Estimates, from a fitted model

Columns: ML-estimated C_44 [GPa]; ML-estimated highest phonon frequency [cm^-1]; ML-estimated volume per atom [Å³ per atom]
TbCr4Al8 is 77 392 15.78
Au3Mn is 56 175 16.52
Ne0.2Ti0.8 (Fm-3m, #225) is 59 486 15.94
Ag0.96Ni0.04 is 44.4 184 16.82
Pd0.97Pt0.03 (Fd-3m) is 75 225 14.90
Zn2Cd is 27.7 143 17.34
GaFe3Mn2 is 114 291 12.45
Ga2PdO4 is 83 731 10.99
Mn10Ir0.55B3.45 is 143 581 10.35
Fe6Mn7 is 139 296 12.10
Ni0.99Mn0.01O is 100 421 9.09
PCl2 is 5.9 519 27.5
Er3Sm5S12 is 38.8 333 22.5
AgGeNd is 57 199 21.8
CaP2S6 is 16.2 607 22.9
TiCr2O8 (P2_13, #198) is 27.2 1002 14.42